Estimated by a model fitted to DFT

Formula & Symmetry & System & Functional & Remark & Result \\
\hline
C-type scandium oxide & - & pair made of an Al dopant on a Sc site and a Ti dopant on a Sc site (AlSc–TiSc) & surrogate HSE & shallow levels aren't counted & (0/-1) acceptor level above the valence band 4.92 eV \\
C & Fd-3m & Mg on C's site next to interstitial F & estimated HSE & - & association energy (positive means attraction) for Mg$_{C}$ (q = 0) + F$_{i}$ (q = -1) ⇌ (Mg$_{C}$-F$_{i}$) (q = -1) 2.72 eV \\
sphalerite-type cadmium telluride & - & pair made of a Sb dopant on a Cd site and a Ti dopant on a Cd site (SbCd–TiCd) & estimated HSE & shallow levels aren't counted & (+2/+1) double donor level above the valence band 0.55 eV \\
beta-gallium oxide & No. 12 & pair made of a F dopant on an O site and an interstitial Be atom (F$_{O}$–Be$_{i}$) & estimated HSE & - & association energy (positive means attraction) for neutral pair from neutral constituents 0.26 eV \\
4H-silicon carbide & No. 186 & diffusion of interstitial Ru, charge state +4 & ML-r²SCAN & - & migration barrier 3 eV \\
rutile tin dioxide & - & pair made of a Zn dopant on a Sn site and an interstitial Cu atom (Zn$_{Sn}$–Cu$_{i}$) & ML-predicted HSE & shallow levels aren't counted & (0/-1) acceptor level below the conduction band 0.25 eV \\
sinoite (disilicon dinitride oxide) & - & pair made of a Fe dopant on a Si site and a Te dopant on a N site (FeSi–TeN) & surrogate HSE & shallow levels aren't counted & (+2/+1) double donor level below the conduction band 6.17 eV \\
bixbyite indium oxide & - & pair made of a Ba dopant on an In site and a Zn dopant on an In site (BaIn–ZnIn) & ML-HSE & - & association energy (positive means attraction) for Ba$_{In}$ (q = -1) + Zn$_{In}$ (q = -1) ⇌ (Ba$_{In}$-Zn$_{In}$) (q = -2) -0.11 eV \\